Properties predicted by machine learning for known or invented materials (not calculations):

SnMnSc₂C [P4/mmm, no. 123]; ML-DFT-r2SCAN; shear modulus: 76 GPa
melt-quenched amorphous Ba₁₇.₂P₁₀.₁Ti₁₀.₁O₆₂.₆; ML-DFT-r2SCAN (remark: a learned potential made the glass); static dielectric constant: 12.4
Ir₃AlCo₂Se₈ (0001) [R3m, no. 160]; ML-r2SCAN+rVV10; surface energy: 0.90 J/m²
Ge₀.₉₃₇₅Si₀.₀₆₂₅/Ge₀.₁₂₅Si₀.₈₇₅ heterostructure, pseudomorphic on Si(110); ML-HSE06 with spin–orbit coupling (remark: this method failed a lab check); hole barrier from the first layer into the second: 0.88 eV
RhTe/Ge(100) Schottky contact; ML-DFT-r2SCAN; interface energy: 0.34 J/m²
Y₂Ca₂O₅ [C2/c, no. 15], interstitial aluminum, under the most favorable growth conditions for the defect; ML-r2SCAN with HSE06 band edges (remark: further charges may be stable); formation energy with Fermi level in mid gap: -0.15 eV
Ti₃AlC₂/GaSb(110) Schottky contact; ML-r2SCAN with HSE06 band edges (remark: this method failed a lab check); electron barrier: 0.29 eV
AlMnF₅ [Immm, no. 71]; ML-r2SCAN+U+rVV10 (remark: without LO-TO splitting); highest zone-center phonon: 700 cm⁻¹
NiPdTeO₆ [P3̄1c, no. 163]; ML-r2SCAN+U; hole mass: 4.3 m_e
NbV3 [Immm]; ML-PBEsol with spin–orbit coupling; phonon-limited resistivity at 300 K: 47 μΩ cm
pyrite-type platinum pernitride, interstitial hydrogen; ML-DFT-HSE06 (remark: further charges may be stable); transition level above valence band (0/-1): 1.88 eV
melt-quenched amorphous Al₁₉.₇Si₁₂.₈Mg₆.₂O₆₁.₃; an ML model of a learned potential; density: 2.64 g/cm³